Crystal  Space group  Functional  Result
CsGd2Pa2N3F8  P21/m  ML-r2SCAN  ω_max 750 cm⁻¹
La17Al4Ge9N33  F-43m  ML-r2SCAN  Eg (r2SCAN, no SOC) 2.28 eV
KAg3Ru2O6 (potassium silver ruthenium oxide)  C2/m  ML-r2SCAN  minimum lattice thermal conductivity κ_min 0.90 W/(m K)
La7Y3Sc2Se18 (lanthanum yttrium scandium selenide)  Pnnm  ML-r²SCAN+rVV10  me* (DOS) 0.66 m₀